# Predictions of a model fitted to DFT for possibly hypothetical materials

With ML-r2SCAN+rVV10, we obtain for monoclinic Ba2S2·8H2O (C2/c, no. 15) an estimated band-gap energy of 4.1 eV.

Calculations on I on S's site in BeCdS2 (Pna21) with ML-HSE06 hybrid DFT (remark: further charges may be stable) yield a (0/+) CTL above the VBM of 3.4 eV.

Calculations on a-Ge16Se39Te45 with ML-r2SCAN+rVV10 (remark: a learned potential made the glass) yield an energy of formation of 0.0 eV/atom.

Calculations on the interface of Al0.125Ga0.875As0.375P0.625 with Ga0.25In0.75As (substrate: InP(001)) with ML-HSE06 + SOC (remark: this method failed a lab check) yield a valence band offset ΔEv (positive if lower in In0.75Ga0.25As) of -0.1 eV.

With ML-r2SCAN+rVV10, we obtain for RbDyS2 (R-3m) a shear modulus of 31 GPa.

Calculations on a pair of Pd_F and F_Pd antisite defects in orthorhombic FPd2 (Cmcm, no. 63) (charge: 0) with ML-r2SCAN meta-GGA yield a total energy change on exchanging the positions of two nearby atoms of 1.2 eV.

With ML-r2SCAN+rVV10, we obtain for a-W0.81Hf0.19O2.447N0.242 (remark: a learned potential made the glass) an energy of formation of -2.4 eV/atom.

With ML-r2SCAN meta-GGA, we obtain for VSn2 on GaAs(001) an areal energy density of the interface of 0.8 J m⁻².

With ML-r2SCAN+rVV10 with HSE06 band edges, we obtain for Mg at the In position (MgIn) in hexagonal InSb (P63mc, no. 186) (remark: further charges may be stable) a (0/+) CTL above the VBM of 0.0 eV.

Calculations on monoclinic Zn4Cu2Y3 (C2/m, no. 12) with ML-r2SCAN meta-GGA yield an estimated band-gap energy of 0.0 eV.

Calculations on Ba3Sr3AuIn2 (P-62m) with ML-r2SCAN meta-GGA yield an estimated band-gap energy of 0.0 eV.

With ML-r2SCAN+rVV10, we obtain for C2/c BeP2(110) on R-3m YOF(0001) (remark: this method failed a lab check) a work of separation of 0.5 J m⁻².

With ML-r2SCAN+rVV10, we obtain for Li(110) on Zr-ended SrZrO3(101) (orthorhombic perovskite structure) (remark: this method failed a lab check) a work of separation of 1.2 J m⁻².

Calculations on tetragonal Bi5In2Sc2S4 (I4/mmm, no. 139) with ML-r2SCAN meta-GGA yield an estimated band-gap energy of 0.0 eV.

Calculations on monoclinic Sb8O11 (Cc, no. 9) with ML-r2SCAN meta-GGA yield a heat of formation of -1.3 eV/atom.

Calculations on orthorhombic TiGe2N4 (Pnma, no. 62) with ML-HSE06 hybrid DFT yield an estimated band-gap energy of 3.0 eV.

With ML-r2SCAN meta-GGA, we obtain for LaYSi3 (Cmcm) a heat of formation of -0.8 eV/atom.

Calculations on hexagonal Al3Au7Ga2(11-22) surface (P-6m2, no. 187) with ML-r2SCAN meta-GGA yield a work function of 4.6 eV.

Calculations on Pm-3m Ba3SnO(100) on I-42d CuBS2(103) with ML-r2SCAN+rVV10 with HSE06 band edges (remark: this method failed a lab check) yield an electron barrier height of 1.1 eV.

Calculations on the Y impurity in Ag at T = 600 K with ML-r2SCAN meta-GGA yield a ΔG_seg at grain boundaries of -0.4 eV.

Calculations on elpasolite BiKCs2F6 with ML-r2SCAN meta-GGA yield an estimated band-gap energy of 5.5 eV.

Calculations on amorphous Fe81Ta19 oxynitride with 35% N with ML-r2SCAN+rVV10 (remark: a learned potential made the glass) yield a volumetric mass density of 6.4 g/cm3.

Calculations on amorphous Al0.8Y0.2O1.5 on GaAs with ML-r2SCAN with hybrid band edges (remark: a learned potential made the glass; this method failed a lab check) yield an electron barrier height of 2.2 eV.

Calculations on orthorhombic Ga3In5La3N11 (F222, no. 22) with ML-r2SCAN, quasi-harmonic to first order yield a mean linear thermal expansion coefficient at room temperature from r2SCAN of 7 ppm/°C.